According to ML-r2SCAN meta-GGA, largely disordered AuTl on amorphous ZrO2 with 2 O/nm² between them (remark: a learned potential made the glass; this method failed a lab check) has an effective work function (EWF) of 4.87 eV.
According to ML-r2SCAN meta-GGA, the ReTc–a-ZrO$_2$ interface (remark: a learned potential made the glass; this method failed a lab check) has an effective work function (EWF) of 4.22 eV.